Machine-learning estimates, not calculations

| Compound | Method | Remark | Interfacial work of separation [J m⁻²] |
|---|---|---|---|
| ruthenium dioxide (110) [P42/mnm]/HfMo2(110) [Fd-3m] | ML-predicted r²SCAN+rVV10 | - | 5.06 |
| Hf3Si2(100) [P4/mbm]/lanthanum oxyorthosilicate (100) [P21/c] | ML-predicted r²SCAN+rVV10 | this method failed a lab check: work of separation | 1.71 |
| uranium trioxide (110) [Pm-3m]/copper gallium telluride (110) [I-42d] | ML-predicted r²SCAN+rVV10 | - | 0.92 |
| I41/amd TbPO4(110) on Imm2 SrSi6N8(100) | ML-predicted r²SCAN+rVV10 | - | 1.65 |
| interface between molybdenum(110) and tantalum disilicide (10−11) | ML-predicted r²SCAN+rVV10 | this method has passed no lab check, and failed one on pairs that react | 4.29 |
| chromium(111) [Im-3m]/iridium(111) [Fm-3m] | ML-predicted r²SCAN+rVV10 | - | 5.16 |
| Pm-3m TiIr3(110) on C2/m Pt3Si(10-1) | ML-predicted r²SCAN+rVV10 | - | 4.49 |
| bismuth(0001) [R-3m]/hafnium digermanide (010) [Cmcm] | ML-predicted r²SCAN+rVV10 | - | 0.96 |